Estimates, from a fitted model

ML-estimated band gap [electronvolts]
RbInSi2Se6 is 2.4
Cd3Se4 is 1.4
K3NaTe2O6 is 4.1
NdSeBrO3 is 4.4
Zn0.83Co0.17O is 3.3
Mo0.04Te0.96O3 is 3.1
Mg8B5N10F is 4.3
K6Ta0.6Nb3.4S25 is 2.0
FeBaSF is 1.7
Al0.34Ga1.52Au0.021In0.119O3 (C2/m) is 4.7
Ir2InCsO6 is 0.46
CsIO2C2 is 3.4
GaCsSiSe4 is 3.0
Ta2GdBO8 is 4.9
PdBaCl4O12 is 2.7
Li4Y2W2O11 is 3.9
BiLiCs2Cl6 (Fm-3m) is 3.5
Ca2BaP2 is 2.2
Hg0.768Mn1.152Ti1.04O4 is 2.3
Sr1.94Ba0.06PdO3 is 1.5
Cu0.9Cd0.1CSNI0.04 is 3.4
Fe0.18Cr1.82O3 is 2.5
Cr2Ta3KO11 is 2.6
K2TeI2Cl4 is 1.9
K2PdCl3.92I0.08 is 1.9
Ge3AsInTe6 is 0.62
ScLu4Na3As2S14 is 2.3
Rb3Se2 (P-42_1m) is 1.6
Sr8Sb4H2O is 1.2
LaCsSiSe4 is 3.0
In2K2Br6 is 2.9
Ca0.9Sn0.1Nb2Se6 is 0.79